Machine-learning estimates, not calculations

Al on Hf's site next to K on Hf's site in HfO2 in Pca21 was studied in estimated HSE (remark: shallow levels aren't counted), where its (2-/4-) charge transition level above the VBM equals 2.3 eV.